Neural-network predictions for materials that may not exist:

## Ba3Al3As5 (space group R-3c), Ho on Al's site, in the growth that favours it most
ML-r2SCAN+rVV10 with HSE06 band edges results
remark: further charges may be stable
defect formation energy E^f for a mid-gap Fermi level: 1.00 eV

## CoMg2GaSe4 (space group I-42m), Al on Mg's site, in the growth that favours it most
ML-r2SCAN with HSE06 band edges results
remark: further charges may be stable
defect formation energy E^f for a mid-gap Fermi level: 0.10 eV

## enargite-type copper(I) tetrathiophosphate, Mg incorporated on the Cu sublattice, in the growth environment that most promotes this defect
ML-r2SCAN with HSE06 band edges results
remark: further charges may be stable
defect formation energy E^f for a mid-gap Fermi level: 1.27 eV

## SrMgSn2O6 (space group R-3), Hf on Sn's site, in the growth that favours it most
ML-r2SCAN with HSE06 band edges results
remark: further charges may be stable
defect formation energy E^f for a mid-gap Fermi level: 0.20 eV